# ML estimates

ML-r2SCAN with HSE06 band edges gives Li on Mg's site in Mg2Mn3V2Se7 (P-1) (remark: further charges may be stable) a transition level above valence band (0/-1) of 0.21 eV. ML-r2SCAN and HSE06 predicts that BeInAlTe4 (I-4) has a static permittivity of 9.9.